## triclinic HZO(101) [baddeleyite (-101)]/silica(100) (I-42d) junction
ML-r2SCAN+rVV10 with HSE06 band edges results
valence band lineup (HfZrO4 measured from SiO2): 1.09 eV

## Fm-3m NaBr(100) on Pa-3 PtAs2(100)
ML-r2SCAN+rVV10 with HSE06 band edges results
valence band lineup (NaBr measured from PtAs2): -2.07 eV

## hexagonal cadmium selenide (10-10)/manganese phosphorus trisulfide (001) junction, fit 2
ML-r2SCAN+rVV10 with HSE06 band edges results
valence band lineup (CdSe measured from MnPS3): 0.70 eV

## zinc telluride (111)B/hexagonal gallium nitride (11-20) junction
ML-r2SCAN+rVV10 with HSE06 band edges results
valence band lineup (ZnTe measured from GaN): 0.81 eV

## P312 SrGeTeO6(11-20) on Pmc21 InGaN2(100) [wurtzite (11-20)]
ML-r2SCAN+rVV10 with HSE06 band edges results
valence band lineup (SrGeTeO6 measured from InGaN2): -2.46 eV

## copper zinc silicon sulfide (110)/NbBO4(110) junction
ML-r2SCAN+rVV10 with HSE06 band edges results
valence band lineup (Cu2ZnSiS4 measured from NbBO4): 3.32 eV

## cubic zinc sulfide (110)/copper indium diselenide (110) junction
ML-r2SCAN+rVV10 with HSE06 band edges results
valence band lineup (ZnS measured from CuInSe2): -1.20 eV

## cubic germanium telluride (110)/silicon triboride (100) junction, fit 2
ML-r2SCAN+rVV10 with HSE06 band edges results
valence band lineup (GeTe measured from SiB3): 1.51 eV